Estimated by a model fitted to DFT

formula; space group; case; method; result
diamond-cubic carbon; Fd-3m; O_i diffusion, q = 0; surrogate HSE06; migration barrier 3.54 eV
zircon-type hafnium(IV) silicate; -; complex formed by magnesium replacing hafnium and arsenic replacing hafnium; estimated HSE06; binding energy (positive = bound) for As_Hf³⁻ + Mg_Hf²⁻ -> (As_Hf–Mg_Hf)⁵⁻ -1.67 eV